Output of a DFT surrogate for known or invented materials (not first-principles results).

SrHg(100)/MgTi2O5(001) interface / ML-r²SCAN+rVV10 with HSE06 band edges (remark: this method failed a lab check) / Schottky barrier height for electrons 0.37 eV
La2O2(CN2) (P63/mmc, no. 194) / ML-r²SCAN / effective mass of a hole (m*h) 2.94 mₑ
a-La17.8Si15.6Ti2.9O63.7 / an ML model of a learned potential / ρ 4.61 g/cc
a-GeTeSe (atomic ratio Ge:Te:Se = 17:7:76) / an ML model of a learned potential / ρ 4.14 g/cc